Properties predicted by machine learning for possibly hypothetical materials (not first-principles results)

We ran ML-r²SCAN on V4PO5 (space group C2) and found that its C11 is 264 GPa. We ran ML-r²SCAN on Sc4CoPd2 (space group R-3m) and found that its C11 is 143 GPa. We ran ML-r²SCAN on InHfSe2 (space group R3m) and found that its C11 is 85 GPa. We ran ML-r²SCAN on Ba2MgZn3Ge4 (space group Cmmm) and found that its C11 is 103 GPa. We ran ML-r²SCAN on Tb2CuSb2 (space group P63/mmc) and found that its C11 is 146 GPa. We ran ML-r²SCAN on Sr3CaNi8As2P6 (space group I4/mmm) and found that its C11 is 178 GPa. When Ca7Y2Zr7Fe14Si14C8 (space group P3m1) is calculated with ML-r²SCAN, the C11 is 230 GPa. When Ta2Co3 (space group I4/mmm) is calculated with ML-r²SCAN, the C11 is 295 GPa. When CrPd5Cu4 (space group P4/mmm) is calculated with ML-r²SCAN, the C11 is 218 GPa. When Sc2NbB5 (space group Cmcm) is calculated with ML-r²SCAN, the C11 is 484 GPa. When MgZn2In5 (space group I4/mmm) is calculated with ML-r²SCAN, the C11 is 60 GPa. When Zr2Ag3 (space group I4/mmm) is calculated with ML-r²SCAN, the C11 is 133 GPa. When Sn4O3F5 (space group Cmcm) is calculated with ML-r2SCAN+U, the C11 is 100 GPa. When Ba3La2Co2 (space group P-1) is calculated with ML-r²SCAN, the C11 is 26 GPa. When TaPd4Cu5 (space group P-1) is calculated with ML-r²SCAN, the C11 is 272 GPa. We ran ML-r²SCAN on CaZnGa4O12 (space group Immm) and found that its C11 is 262 GPa. When Ca2BaP2 (space group Cmc21) is calculated with ML-r²SCAN, the C11 is 81 GPa. When KNbO(SO4)2 (space group P212121) is calculated with ML-r²SCAN, the C11 is 60 GPa. We ran ML-r²SCAN on Ge3S (space group I-4) and found that its C11 is 86 GPa. We ran ML-r²SCAN on Ba2Zn2Ga3 (space group C2/m) and found that its C11 is 63 GPa. We ran ML-r²SCAN on Ca3Ni2 (space group R-3) and found that its C11 is 59 GPa. We ran ML-r²SCAN on Au2Ti3 (space group C2/m) and found that its C11 is 220 GPa. We ran ML-r2SCAN+rVV10 on ZrO3 (space group P-1) and found that its C11 is 227 GPa. When Ca3Mg4Si2 (space group C2/m) is calculated with ML-r²SCAN, the C11 is 70 GPa.